formula; space group; system; functional; remark; result
amorphous Si58Sn20Al12Ba10 oxide; -; -; ML-r²SCAN with HSE06's shift; "a learned potential made the glass; this method failed a lab check"; estimated optical band gap E_g from the Tauc plot 4.67 eV
AlF₉O₆P₃Sb; R3̄c; -; ML-DFT (r2SCAN); -; estimated band gap E_g 5.10 eV
Zr6CuBi2; P-62m; -; ML-DFT (r2SCAN); -; free-carrier plasma frequency 2.86 eV
Ga₂Ni₆O₉; R3̄; -; ML-r²SCAN+U and HSE06; -; total (electronic + ionic) dielectric constant 11.2
PdS₂V; R3̄m; (101̄7)-oriented surface; ML-RPBE; -; RPBE adsorption energy of H 0.07 eV
Ni₁₂Sb₃Si; P4/mmm; (112)-oriented surface; ML-RPBE; -; RPBE adsorption energy of O 0.17 eV
Sc3GaO6; R-3; -; ML-HSE06, on the structure from r²SCAN; -; ε_∞ (HSE06) 3.88
C₂H₃N₃O₅SZn₂; Pnma; -; ML-r²SCAN+rVV10; -; bulk modulus B 46.6 GPa
ordered Ga₀.₅Al₀.₅As; P3m1; As vacancy (v(As)) diffusion, ion charge: -3, path: the easiest; ML-HSE06 on a learned potential's paths; -; migration energy 1.84 eV
Co₂CuPt₈; C2/m; (001)-oriented surface; ML-DFT (r2SCAN); -; E_surf 1.77 J m⁻²
Sc₂Si₃Ti₂; Cmcm; -; ML-DFT (r2SCAN); -; formation energy from the elements -0.80 eV/atom
InMg₃Sr₄; P4/mmm; -; ML-DFT (r2SCAN); -; formation energy from the elements -0.16 eV/atom